compound & symmetry & theory & m$_{h}$* [m_e] \\
\hline
In$_{2}$Al$_{2}$SnTe$_{4}$ & C2, monoclinic & ML-r²SCAN+rVV10 & 0.57 \\